Output of a DFT surrogate for known or invented materials

[ML-r2SCAN] YbCuPb (P-62m): ωp,max = 3.53 eV
[ML-r2SCAN] tetragonal ZnGa2In9 (P4/mmm): ωp,max = 9.19 eV